Properties predicted by machine learning (not first-principles results):

According to ML-r2SCAN+rVV10, a-Ga11Te53Se36 (remark: a learned potential made the glass) has a density of 5.2 g/cm³. At the ML-r2SCAN+rVV10 level, a-PO1.944N0.37 (remark: a learned potential made the glass) shows a density of 2.6 g/cm³. At the ML-r2SCAN level, Fe51Co30Nb12Mo7 metallic glass (remark: a learned potential made the glass) shows a density of 8.4 g/cm³. According to ML-r2SCAN+rVV10, amorphous Fe56Ca44 oxynitride with 63% N (remark: a learned potential made the glass) has a density of 4.1 g/cm³. At the ML-r2SCAN level, Ta73Al21Ni6 metallic glass (remark: a learned potential made the glass) shows a density of 13.7 g/cm³. According to ML-r2SCAN+rVV10, amorphous Ge36In16Te33Se15 (remark: a learned potential made the glass) has a density of 5.5 g/cm³. According to ML-r2SCAN+rVV10, a-Ge7Te84Se9 (remark: a learned potential made the glass) has a density of 5.5 g/cm³. According to ML-r2SCAN+rVV10, a-(ZrO2)0.743(La2O3)0.198(SiO2)0.06 (remark: a learned potential made the glass) has a density of 5.6 g/cm³. At the ML-r2SCAN+rVV10 level, a-(ZnO)0.402(SiO2)0.38(Y2O3)0.117(BaO)0.101 (remark: a learned potential made the glass) shows a density of 4.4 g/cm³. According to ML-r2SCAN+rVV10, a-Hf0.77Ba0.23O1.159N0.407 (remark: a learned potential made the glass) has a density of 8.4 g/cm³. According to ML-r2SCAN+rVV10, a-Hf0.48Sr0.37Sc0.15O1.17N0.257 (remark: a learned potential made the glass) has a density of 6.7 g/cm³. According to ML-r2SCAN+rVV10, amorphous Si57Al30Y13 oxynitride with 44% N (remark: a learned potential made the glass) has a density of 3.3 g/cm³. At the ML-r2SCAN+rVV10 level, amorphous In50Hf29Zr21 oxide (remark: a learned potential made the glass) shows a density of 7.3 g/cm³. At the ML-r2SCAN+rVV10 level, amorphous Zn77Hf20Si3 oxide (remark: a learned potential made the glass) shows a density of 6.5 g/cm³. According to ML-r2SCAN+rVV10, amorphous Se52Sr48 oxide (remark: a learned potential made the glass) has a density of 4.4 g/cm³. According to ML-r2SCAN+rVV10, a-Ge10Sb87Se3 (remark: a learned potential made the glass) has a density of 6.0 g/cm³. At the ML-r2SCAN+rVV10 level, a-(ZnO)0.614(TiO2)0.201(SrO)0.127(La2O3)0.058 (remark: a learned potential made the glass) shows a density of 5.2 g/cm³. According to ML-r2SCAN+rVV10, amorphous W63Zr37 oxide (remark: a learned potential made the glass) has a density of 5.5 g/cm³. According to ML-r2SCAN+rVV10, a-(BaO)0.751(Ta2O5)0.105(ZrO2)0.077(SiO2)0.066 (remark: a learned potential made the glass) has a density of 5.8 g/cm³. According to ML-r2SCAN+rVV10, a-(Sc2O3)0.336(HfO2)0.438(La2O3)0.133(Nb2O5)0.094 (remark: a learned potential made the glass) has a density of 6.1 g/cm³. At the ML-r2SCAN+rVV10 level, a-(SiO2)0.694(Al2O3)0.156(GeO2)0.15 (remark: a learned potential made the glass) shows a density of 2.6 g/cm³. According to ML-r2SCAN, Ni52Fe23Nb15Zr10 metallic glass (remark: a learned potential made the glass) has a density of 8.4 g/cm³. At the ML-r2SCAN level, Ga70Na30 metallic glass (at.%) (remark: a learned potential made the glass) shows a density of 4.4 g/cm³. According to ML-r2SCAN+rVV10, a-(TeO2)0.611(Y2O3)0.285(Nb2O5)0.104 (remark: a learned potential made the glass) has a density of 5.3 g/cm³. According to ML-r2SCAN, amorphous Fe62B18Y20 (remark: a learned potential made the glass) has a density of 6.2 g/cm³. According to ML-r2SCAN+rVV10, a-Si0.71Al0.29O0.587N0.845 (remark: a learned potential made the glass) has a density of 2.9 g/cm³. According to ML-r2SCAN+rVV10, 50.4In2O3–25.6SiO2–24.1WO3 glass (mol%) (remark: a learned potential made the glass) has a density of 6.2 g/cm³. According to ML-r2SCAN+rVV10, amorphous Si53Zn47 oxide (remark: a learned potential made the glass) has a density of 3.5 g/cm³. At the ML-r2SCAN+rVV10 level, amorphous Zr67Si33 oxynitride with 47% N (remark: a learned potential made the glass) shows a density of 4.8 g/cm³. At the ML-r2SCAN+rVV10 level, a-Si3Te36Se61 (remark: a learned potential made the glass) shows a density of 4.8 g/cm³. According to ML-r2SCAN+rVV10, a-Al0.63Ba0.21Si0.12Hf0.04O0.8N0.45 (remark: a learned potential made the glass) has a density of 4.0 g/cm³. At the ML-r2SCAN+rVV10 level, amorphous Si64Sb15Se21 (remark: a learned potential made the glass) shows a density of 3.7 g/cm³.